These calculated values have been blurred a little, so none is exact.

With approximate PBE0, the (−1/−2) charge transition level above the VBM for zirconium replacing scandium neighboring silicon replacing scandium in C-type Sc2O3 is about 5.4 eV.
The entry for niobium replacing hafnium neighboring fluorine replacing oxygen in m-HfO2 (remark: some electrons of F_O–Nb_Hf(-3) may be the host's own) records the approximate DFT (r2SCAN) (0/−3) charge transition level above the VBM as about 4.63 eV.
For the (0/−1) charge transition level above the VBM of a zinc vacancy in ZnTe, approximate hybrid DFT (HSE06) yields 0.27 eV.
Evaluating the (0/−1) charge transition level above the VBM for silicon at a substitutional site neighboring nitrogen at a substitutional site in Ge with approximate hybrid DFT (HSE06) gives about 0.13 eV.
The short answer is that the approximate PBE0 (+2/+1) charge transition level above the VBM for Al on Zr's site next to Ge on Zr's site in monoclinic ZrO2 (P21/c) (remark: the host may rearrange around Al_Zr–Ge_Zr(+1); the host may rearrange around Al_Zr–Ge_Zr(+2)) is 0.30 eV.
If you need the (+1/0) charge transition level above the VBM for a calcium vacancy neighboring yttrium replacing calcium in fluorite CaF2 (remark: the host may rearrange around Y_Ca–v_Ca(+1)), approximate hybrid DFT (HSE06) gives 1.2 eV.
Evaluating the (0/−1) charge transition level above the VBM for Cl on O's site next to Li on Ga's site in β-Ga2O3 (C2/m) with approximate hybrid DFT (HSE06) gives 1.6 eV.
Modelling a fluorine interstitial neighboring magnesium replacing zinc in InGaZnO4 (No. 10, ordered alloy phase) (remark: Mg_Zn–F_i can rearrange into a lower defect) with approximate PBE0, one finds that the (0/−1) charge transition level above the VBM is about 1.31 eV.
Result for magnesium replacing zinc neighboring silver replacing zinc in ZnO, approximate PBE0 level, (+1/0) charge transition level above the VBM: 0.05 eV.
The approximate hybrid DFT (HSE06) (+1/0) charge transition level above the VBM for a nitrogen vacancy neighboring carbon replacing nitrogen in Si2N2O (No. 36) (remark: C_N–v_N(+1) can rearrange into a lower defect; C_N–v_N(0) can rearrange into a lower defect; C_N–v_N can rearrange into a lower defect) is 1.68 eV.
The (+1/0) charge transition level above the VBM obtained with approximate DFT (r2SCAN) for a calcium vacancy in fluorite CaF2 (remark: the host may rearrange around v_Ca(+1); a lower state of v_Ca(+1) may be missing; the host may rearrange around v_Ca(0)) is -0.27 eV.
Going by approximate hybrid DFT (HSE06), the (+2/0) charge transition level above the VBM for Ge on Ga's site next to S on N's site in wurtzite GaN (P63mc) (remark: at or just beyond a band edge in HSE06) should be 3.42 eV.
The approximate hybrid DFT (HSE06) (0/−1) charge transition level above the VBM for yttrium replacing zirconium neighboring titanium replacing hafnium in ordered Hf0.5Zr0.5O2 (No. 7, ordered alloy phase) is 0.6 eV.
What does approximate hybrid DFT (HSE06) give for the (+4/+2) charge transition level above the VBM of N on O's site next to Zr on Al's site in α-Al2O3 (R-3c) (remark: N_O–Zr_Al(+4) may not be converged; the host may rearrange around N_O–Zr_Al(+4))? 0.6 eV.
With exchange and correlation described by approximate DFT (r2SCAN), the (−2/−3) charge transition level above the VBM for Li on Zn's site next to a vacancy of Zn in wurtzite ZnO (P63mc) is 0.83 eV.
With the approximate hybrid DFT (HSE06) functional, the (0/−1) charge transition level above the VBM for a fluorine interstitial neighboring fluorine replacing oxygen in monoclinic ZrO2 (No. 14) (remark: F_O–F_i can rearrange into a lower defect) works out to 4.9 eV.
The approximate PBE0 (+2/0) charge transition level above the VBM for sulfur replacing oxygen neighboring barium replacing hafnium in monoclinic HfO2 is about 3.03 eV.
We report the approximate DFT (r2SCAN) (−2/−3) charge transition level above the VBM for N on S's site next to Ti on Mo's site in 2H-MoS2 (P63/mmc) (remark: N_S–Ti_Mo(-3) may not be converged; at or just beyond a band edge in HSE06) as 0.9 eV.
